formula & theory & remark & Young's modulus of elasticity [GPa] \\
\hline
melt-quenched amorphous Ga$_2$O$_3$–SiO$_2$ (66.7 mol% Ga$_2$O$_3$, 33.3 mol% SiO$_2$) & ML-r²SCAN+rVV10 & a learned potential made the glass & 98 \\
melt-quenched amorphous Ta$_2$O$_5$–PbO–Bi$_2$O$_3$ (52.4 mol% Ta$_2$O$_5$, 38.7 mol% PbO, 8.9 mol% Bi$_2$O$_3$) & ML-r²SCAN+rVV10 & a learned potential made the glass & 62 \\